Surrogate-model predictions

1. β-Ga2O3 (space group C2/m), Sb on Ga's site next to interstitial C: ML-HSE06 hybrid DFT association energy (Sb(Ga) (q = 0) + Cᵢ (q = +1) ⇌ (Sb(Ga)-Cᵢ) (q = +1), positive means attraction) 0.47 eV
2. 3C-SiC (space group F-43m), F on C's site next to Sb on C's site: estimated HSE06 hybrid DFT association energy (Fermi level in the middle of the gap, positive means attraction) 0.87 eV